Estimates, from a fitted model

ML-estimated band-gap energy [eV]:
As5IO7, 3.16
Bi4Ge3O9, 2.22
BaAg1.8Li0.2SnS4, 1.86
Al2CuSnS5, 1.81
CeFe2BiO6, 1.68
KZn2BS3Br2, 4.76
Dy4GeS8, 2.47
La4Fe(AsS5)2, 1.33